# Learned estimates of DFT results for materials that may not exist

Zn3Al3SbSi2O14 (P321); ML-r2SCAN+U, with HSE06's ε∞; static dielectric constant 7.9
Bi6WO12 (R-3); ML-HSE06; static dielectric constant 51.1